At the ML-r2SCAN level, LaAgSe2 [P-421m] shows a high-frequency relative permittivity of 7.7.